Surrogate-model predictions

formula & method & remark & work of separation [J/m²] \\
\hline
film of cubic ScPt3 (100) on cubic ZrIr3 (111) & estimated r2SCAN+rVV10 & - & 4.2 \\
Ag(111) on CaCO3(10−14) (calcite structure) & estimated r2SCAN+rVV10 & this method failed a lab check: a work of adhesion's change between two substrates & 0.53 \\